Sr3Ca7Ga12AgPd3 [Pmc2_1, no. 26] by ML-r2SCAN meta-GGA => ΔHf -0.62 eV atom⁻¹
Fr2FeGaO4 [P63mc] by ML-r²SCAN+U and HSE06 => εs 10.6
NiSnSb2Au8 [C2/m] by ML-r2SCAN meta-GGA => ΔHf 0.02 eV atom⁻¹
Ca2V2O7(100)/AlP(110) stack, coincidence cell 2 by ML-r²SCAN+rVV10 (remark: this method failed a lab check) => interfacial work of separation 0.98 J m-2